Caption: HfCo0.98S0.02P unit cell. ML-estimated thermal conductivity: 0.081 W/(cm K).
Properties of Tl0.97Hf0.03Ni2Se2
ML-estimated thermal conductivity: 16 W/(m K)
Ag1 Ge2's room-temperature ML-estimated room-temperature thermal conductivity is 10 W/(m K).
# ML-estimated thermal conductivity of I10 La3 Rb1: 0.27 W/(m K)
The ML-estimated coefficient of thermal conductivity of CuCr1.15Sn0.85S4 lies near 1.1 W/(m K).
Bi8 Na2 S13 is known to have a room-temperature ML-estimated coefficient of thermal conductivity of 0.00469 W/(cm K).
As discussed, the ML-estimated total thermal conductivity of Gd2Mg2CuSbRu is 10.0 W m⁻¹ K⁻¹.